# Properties predicted by machine learning for real and hypothetical materials (not calculations)

Crystal, Symmetry, Theory, Shear modulus [GPa]
rhombohedral Cl8Fr6Sn, R-3, ML-r2SCAN+rVV10, 5.8